Surrogate-model predictions

crystal  space group  system  functional  remark  result
monoclinic HfO₂  -  H-Si pair (Hᵢ–Si_O)  estimated HSE06  shallow levels aren't counted  ε(+5/+3) − E_v 2.2 eV
argutite (GeO₂)  -  Nb-Mg pair (Nb_Ge–Mg_Ge)  ML-predicted HSE06  shallow levels aren't counted  ε(+1/0) − E_v 0.45 eV
rutile TiO₂  P4₂/mnm  N-C pair (Nᵢ–Cᵢ)  ML-predicted HSE06  shallow levels aren't counted  ε(+6/+5) − E_v 0.92 eV
zinc-blende GaP  F-43m  Zr on Ga's site next to interstitial Ga  ML-predicted HSE06  shallow levels aren't counted  ε(+4/+2) − E_v 0.16 eV
cubic diamond (C)  -  Si-B pair (Si_C–B_C)  ML-estimated HSE06  shallow levels aren't counted  ε(0/-1) − E_v 1.66 eV
monoclinic Ga₂O₃  -  Cu-Fe pair (Cuᵢ–Fe_Ga)  ML-HSE06  shallow levels aren't counted  ε(+2/+1) − E_v 1.94 eV
wurtzite AlN  P63mc  W on Al's site next to a vacancy of N  ML-predicted HSE06  shallow levels aren't counted  ε(-1/-2) − E_v 4.86 eV
wurtzite GaN  P63mc  vacancy of N next to interstitial Cu  surrogate HSE06  shallow levels aren't counted  ε(+1/0) − E_v 2.36 eV
α-quartz SiO₂  -  O-K pair (Oᵢ–Kᵢ)  surrogate HSE06  shallow levels aren't counted  ε(0/-1) − E_v 3.25 eV
3C-SiC  F-43m  Cl on C's site next to P on Si's site  ML-estimated HSE06  shallow levels aren't counted  ε(+1/0) − E_v 2.14 eV
theta-Al₂O₃  -  vanadium interstitial paired with a Be dopant on an Al site  ML-predicted HSE06  shallow levels aren't counted  ε(0/-1) − E_v 5.93 eV
bixbyite In2O3  Ia-3  Zn on In's site next to interstitial Mn  ML-HSE06  shallow levels aren't counted  ε(+1/0) − E_v 2.48 eV